glassy Ge68As13Se19 / ML-r²SCAN+rVV10 (remark: a learned potential made the glass) / density: 5.0 g/cm³
amorphous In62Ga33Sn5 oxide / ML-r²SCAN+rVV10 (remark: a learned potential made the glass) / density: 6.4 g/cm³
glassy 73.9Ta2O5–26.1ZrO2 (mol%) / ML-r²SCAN+rVV10 (remark: a learned potential made the glass) / density: 7.3 g/cm³
glassy Sb27As13Te60 / ML-r²SCAN+rVV10 (remark: a learned potential made the glass) / density: 5.8 g/cm³
glassy 29.9In2O3–58.4SnO2–11.7WO3 (mol%) / ML-r²SCAN+rVV10 (remark: a learned potential made the glass) / density: 6.8 g/cm³
amorphous Si41Hf31Mn28 oxide / ML-r²SCAN+rVV10 (remark: a learned potential made the glass) / density: 4.8 g/cm³
glassy 68.1In2O3–16.8TeO2–10.1GeO2–5SnO2 (mol%) / ML-r²SCAN+rVV10 (remark: a learned potential made the glass) / density: 6.6 g/cm³
glassy 49.5ZnO–43SnO2–7.5Ga2O3 (mol%) / ML-r²SCAN+rVV10 (remark: a learned potential made the glass) / density: 6.1 g/cm³
glassy 75.4SiO2–19.8Al2O3–4.8GeO2 (mol%) / ML-r²SCAN+rVV10 (remark: a learned potential made the glass) / density: 2.5 g/cm³
glassy 49.4ZrO2–23.5Al2O3–27.2CaO (mol%) / ML-r²SCAN+rVV10 (remark: a learned potential made the glass) / density: 4.1 g/cm³
glassy Ge55Sn17As6Te22 / ML-r²SCAN+rVV10 (remark: a learned potential made the glass) / density: 5.6 g/cm³
amorphous Sb37Y5Se58 / ML-r²SCAN+rVV10 (remark: a learned potential made the glass) / density: 5.2 g/cm³
glassy 61.6SiO2–16.3P2O5–22.1GeO2 (mol%) / ML-r²SCAN+rVV10 (remark: a learned potential made the glass) / density: 2.6 g/cm³
glassy Al0.56Si0.29B0.15O1.525N0.08 / ML-r²SCAN+rVV10 (remark: a learned potential made the glass) / density: 2.7 g/cm³
glassy Te0.97La0.03O1.323N0.441 / ML-r²SCAN+rVV10 (remark: a learned potential made the glass) / density: 5.4 g/cm³
glassy Al0.82Ca0.1Si0.08O1.159N0.221 / ML-r²SCAN+rVV10 (remark: a learned potential made the glass) / density: 3.0 g/cm³
glassy 84.4WO3–15.6Al2O3 (mol%) / ML-r²SCAN+rVV10 (remark: a learned potential made the glass) / density: 5.0 g/cm³
amorphous Sb33Si12Se55 / ML-r²SCAN+rVV10 (remark: a learned potential made the glass) / density: 4.7 g/cm³
glassy Hf0.95Zr0.05O1.217N0.522 / ML-r²SCAN+rVV10 (remark: a learned potential made the glass) / density: 9.7 g/cm³
glassy 43.6TiO2–21.2Nb2O5–35.2ZrO2 (mol%) / ML-r²SCAN+rVV10 (remark: a learned potential made the glass) / density: 4.6 g/cm³
glassy Ge26Sb16Se43S15 / ML-r²SCAN+rVV10 (remark: a learned potential made the glass) / density: 4.5 g/cm³
amorphous In39Ga26Si25Sn10 oxide / ML-r²SCAN+rVV10 (remark: a learned potential made the glass) / density: 5.3 g/cm³
glassy As6Te69Se25 / ML-r²SCAN+rVV10 (remark: a learned potential made the glass) / density: 5.4 g/cm³
glassy 70.6ZrO2–17.6Ta2O5–11.8HfO2 (mol%) / ML-r²SCAN+rVV10 (remark: a learned potential made the glass) / density: 6.7 g/cm³